| Compound | Symmetry | Functional | Result |
|---|---|---|---|
| Ce6Y3Ga2Cu4 | Cmmm | ML-r2SCAN | largest spin moment within a sphere 0.9 μB |
| P6322 SrTa4O11(10-12) on Fm-3m Na2O(110) | - | ML-r²SCAN+rVV10 | shortest distance across 1.9 Å |